Estimates, from a fitted model

# ML-estimated energy gap [eV]; ML-estimated shear modulus μ [GPa]; ML-estimated high-frequency dielectric constant; ML-estimated atomic volume Ω [Å³]; ML-estimated thermal conductivity [W/(m K)]
ScAgTe<sub>2</sub> (scandium silver telluride) = 0.79 20.5 11 26.8 1.00
Nd<sub>10</sub>S<sub>14</sub>O = 2.68 36.0 6.9 22.9 1.45
Ba3As3BrO10 = 4.68 27.8 3.0 17.35 1.69
Zn<sub>7</sub>In<sub>2</sub>Se<sub>1.2</sub>Te<sub>4.8</sub>F<sub>8</sub> = 1.99 18.8 5.2 20.6 1.29
K4Ta2Se11 = 1.89 8.3 5.4 29.3 0.86
Br<sub>4</sub>InLiO<sub>12</sub> = 4.89 15.2 3.4 15.01 1.34
Cu<sub>2</sub>SiO<sub>4</sub> = 2.60 54 3.9 10.56 5.4
Ba<sub>2</sub>InBi<sub>0.75</sub>Sb<sub>0.25</sub>Se<sub>5</sub> = 1.81 19.9 7.3 30.1 0.492
Tm<sub>3</sub>CoGaTe<sub>7</sub> (thulium cobalt gallium telluride) (P6<sub>3</sub>, hexagonal) = 0.41 22.9 10 28.1 0.89
La₆PdI₁₀ (lanthanum palladium iodide) (P1̄, No. 2) = 0.93 9.3 6.8 40.3 0.61
ordered Si<sub>0.75</sub>Ge<sub>0.25</sub>S = 1.85 18.3 6.9 22.2 3.24
Al6Te10Ge = 1.56 14.3 7.4 31.5 1.24
Tl<sub>6</sub>SeBr<sub>4</sub> = 1.94 7.4 6.3 33.2 0.318
BaNb<sub>4</sub>Sn<sub>2</sub>O<sub>13</sub> (barium niobium tin oxide) = 2.74 59 5.9 13.69 1.48
cadmium metatantalate = 3.92 77 4.8 12.14 3.71
ZnP (zinc phosphide) = 1.25 49.2 13 17.48 3.11
ordered Al<sub>0.5</sub>In<sub>0.5</sub>TlSe<sub>2</sub> = 1.59 15.1 7.8 27.2 0.472
FeTe<sub>0.86</sub>S<sub>0.14</sub> = 0.50 20.6 13 20.7 2.18
CsAgTl<sub>2</sub>Se<sub>4</sub> (cesium silver thallium selenide) = 1.07 10.2 7.2 31.0 0.325
Fe<sub>3</sub>SrNb<sub>2</sub>S<sub>9</sub> (iron strontium niobium sulfide) = 0.60 30.7 10 19.43 1.33
MgTiS<sub>3</sub> (magnesium titanium sulfide) = 1.32 35.0 8 18.94 1.89
Li<sub>3</sub>La<sub>0.7</sub>Pr<sub>0.3</sub>As<sub>2</sub> (lithium lanthanum praseodymium arsenide) = 0.87 41.5 11 19.03 2.15
NaTmZnSe<sub>3</sub> (sodium thulium zinc selenide) (Cmcm, orthorhombic) = 2.49 20.6 5.7 24.4 1.37
In<sub>1.8</sub>Cu<sub>0.11</sub>Se<sub>2.89</sub> (indium copper selenide) = 1.38 15.0 7.2 27.7 1.48